Machine-learning estimates, not calculations

Formula & Symmetry & System & Functional & Result \\
\hline
monoclinic HZO & Pc, monoclinic & (As_Zr–Ga_O) defect complex, an ordered alloy & surrogate hybrid DFT (HSE06) & complex binding energy for Fermi energy at the conduction band edge (positive means attraction) 0.3 eV \\
monoclinic hafnium oxide & - & (Al_Hf–N_i) defect complex & ML-predicted hybrid DFT (HSE06) & complex binding energy for (Al_Hf-N_i)^• formed from Al_Hf′ + N_i^•• (positive means attraction) 1.98 eV \\
monoclinic zirconia & P2_1/c, monoclinic & (Cd_Zr–F_O) defect complex & ML-predicted hybrid DFT (HSE06) & complex binding energy for Fermi energy at the conduction band edge (positive means attraction) 0.73 eV \\
3C-silicon carbide & - & (Se_C–Ti_C) defect complex & estimated hybrid DFT (HSE06) & complex binding energy for (Se_C-Ti_C)^••• formed from Se_C^•• + Ti_C^• (positive means attraction) -0.46 eV \\
zinc-blende GaAs & F-43m & P on As's site next to interstitial Li & ML-estimated hybrid DFT (HSE06) & complex binding energy for Fermi energy at the conduction band edge (positive means attraction) -0.07 eV \\
wurtzite gallium nitride & P6_3mc, hexagonal & (In_Ga–K_Ga) defect complex & ML-predicted hybrid DFT (HSE06) & complex binding energy for (In_Ga-K_Ga)^• formed from In_Ga^× + K_Ga^• (positive means attraction) 0.05 eV \\
theta-Al2O3 & C2/m & In on Al's site next to interstitial H & ML-predicted hybrid DFT (HSE06) & complex binding energy for (In_Al-H_i)′ formed from In_Al^× + H_i′ (positive means attraction) 0.35 eV \\